HfGeTe4 (010) [Cmc21]/NaCl (110) [Fm-3m] heterojunction by ML-r2SCAN+rVV10 with HSE06 band edges => barrier height for holes going from HfGeTe4 to NaCl 3.1 eV
Ge3TeS8 [R-3m] by ML-HSE06 hybrid DFT => optical dielectric constant 9